A fitted model's guesses for possibly hypothetical materials (not first-principles results).

- amorphous TeO2-GeO2 (molar ratio 78:22): ML-r2SCAN+rVV10 (remark: a learned potential made the glass) Young's modulus 48 GPa
- amorphous SnO2–Al2O3–WO3 (85.4 mol% SnO2, 12.4 mol% Al2O3, 2.2 mol% WO3): ML-r2SCAN+rVV10 (remark: a learned potential made the glass) Young's modulus 136 GPa